Q: What does ML-r2SCAN+rVV10 give for the (111) surface plane of La₂AlSe₅ (P2₁/c)?
A: The ionization potential is 5.24 eV.